Cl12 Tl5 V3 in P-62m, hexagonal / ML-r²SCAN+U+rVV10 / plasma frequency: 0.51 eV